Estimates for ideal, clean interfaces

ML-estimated r2SCAN+rVV10 predicts that bcc Mo (100) grown on rhombohedral BaNiF6 (11-20) (remark: this method failed a lab check: work of separation) has a work of separation W_sep of 3.84 J m-2.
ML-estimated r2SCAN+rVV10 predicts that the interface between Ga (010) and C49-structured TiSi2 (001) (remark: this method has passed no lab check, and failed one on pairs that react) has a work of separation W_sep of 1.93 J m-2.
ML-estimated r2SCAN+rVV10 predicts that cubic Sc3InN (110) grown on rock-salt NaI (100) (remark: this method failed a lab check: work of separation) has a work of separation W_sep of 0.55 J m-2.
ML-estimated r2SCAN+rVV10 predicts that fcc Th (111) grown on hexagonal Ta2GaC (0001) has a work of separation W_sep of 3.65 J m-2.